Learned estimates of DFT results:

[ML-DFT-r2SCAN] Zr solute in Mo at 400 K: free energy of grain boundary segregation = -0.7 eV
[ML-DFT-r2SCAN] Mn3Al in I4/mmm, neutral Al vacancy, Al-rich: defect formation energy = 2.9 eV
[ML-HSE06 + SOC] InP/Al0.75Ga0.25As0.1875Sb0.8125 interface, strained to GaSb (001) (remark: this method failed a lab check): CBM of Al0.75Ga0.25As0.1875Sb0.8125 relative to InP = 0.9 eV
[ML-DFT-r2SCAN] Cu2GeTeS2 in Imm2, (001) face, from the bulk band edges: ionization potential = 4.6 eV
[an ML model of the study of a defect (r2SCAN, against HSE06's band edges)] Cd2Ge2AsP3 in C2, interstitial Al (remark: further charges may be stable): E_form (mid-gap Fermi level, growth conditions favoring the defect) = 3.6 eV
[ML-r2SCAN+rVV10] amorphous Al0.88Hf0.08Sr0.04O0.78N0.5 (remark: a learned potential made the glass): E = 177 GPa
[ML-HSE06 + SOC] InxGa1−xP (x = 0.125)/GaAs1−xPx (x = 0.875) interface, strained to GaP (110) (remark: this method failed a lab check): VBM of In0.125Ga0.875P relative to GaAs0.125P0.875 = 0.0 eV
[ML-r2SCAN+rVV10] HgSrRaS3 in Pnma: average electron effective mass = 0.3 mₑ
[ML-DFT-HSE06] amorphous Al2O3-SiO2-La2O3-MgO (molar ratio 20.4:38.1:15.6:25.9) (remark: a learned potential made the glass): estimated E_gap (incl. tail states) = 5.5 eV
[ML-r2SCAN+rVV10] Pb(111) on KTaO3(110) (remark: this method failed a lab check): ideal work of separation = 0.4 J m⁻²
[ML-r2SCAN+rVV10] amorphous Se76As14Ta10 (remark: a learned potential made the glass): gravimetric density = 4.8 g/cm3
[ML-PBEsol + SOC] Pt3Ta in Immm: electron-phonon resistivity at 300 K = 22 uOhm cm
[ML-DFT-r2SCAN] amorphous HfO2-SiO2-MgO (molar ratio 60:33:7) (remark: a learned potential made the glass): static dielectric constant ε_0 = 12
[ML-DFT-HSE06] antimony(III) oxide in Pbcn: high-frequency dielectric constant ε_∞ = 4.7
[ML-r2SCAN+U+rVV10 and HSE06] MnMgRb4Br6F2 in R-3m: static dielectric constant κ = 7
[ML-r2SCAN+rVV10] C10H14GeN6O4 in C2/c: estimated E_g = 3.3 eV
[ML-r2SCAN+rVV10] Ca2P2S6 in P21/c: effective mass of holes = 2.3 mₑ
[ML-DFT-r2SCAN] NbTiSr4 in P-4: estimated E_g = 0.0 eV
[ML-r2SCAN+rVV10] C14H8Mg3N10S6 in P-1: average electron effective mass = 8 mₑ
[ML-r2SCAN+rVV10] 1L-SnSe supported on graphite: unrelaxed W_sep = 0.3 J m⁻²
[ML-DFT-HSE06] Au4In3Y9S24 in C2/c, Sc_{S} defect (remark: further charges may be stable): (+/0) level relative to the valence band maximum = 1.5 eV
[ML-r2SCAN+rVV10] Pnma NiGe(001) on P63/mmc LiO(11-20) (remark: this method failed a lab check): ideal work of separation = 2.6 J m⁻²
[ML-DFT-r2SCAN] Mg12Cd4Te15Se in R3m, (11-20) surface: γ_surf = 0.3 J m⁻²
[ML-DFT-r2SCAN] amorphous Sb58Al42 oxynitride with 43% N (remark: a learned potential made the glass): static dielectric constant ε_0 = 18
[an ML model of a dielectric-dependent hybrid + SOC] KxNa1−xTaO3 (x = 0.5)/CaHfO3 interface, strained to PbSnO3 (001) (remark: this method failed a lab check): VBM of K0.5Na0.5TaO3 relative to CaHfO3 = 0.4 eV
[ML-DFT-r2SCAN] PtRh6Co in P4/mmm: estimated E_g = 0.0 eV
[ML-DFT-r2SCAN] Bi2TeO6 in Cmce, (110) face, from the bulk band edges: ionization potential = 6.8 eV
[ML-r2SCAN+rVV10] cubic Au(111)/orthorhombic CaCl2(010) stack (remark: this method failed a lab check): ideal work of separation = 0.4 J m⁻²
[ML-HSE06 + SOC] Si1−xGex (x = 0.8125)/Si1−xGex (x = 0.28125) interface, strained to Si (110) (remark: this method failed a lab check): CBM of Si0.71875Ge0.28125 relative to Si0.1875Ge0.8125 = -0.1 eV
[ML-r2SCAN with HSE06 band edges] RhBi contact on Si(100) (remark: this method failed a lab check): barrier height Φ_Bn = 0.6 eV
[ML-r2SCAN+rVV10] WMn2Te3 in P2_1/m: estimated E_g = 0.0 eV
[ML-DFT-r2SCAN] TaPd4Cu5 in P-1: formation enthalpy = -0.2 eV/atom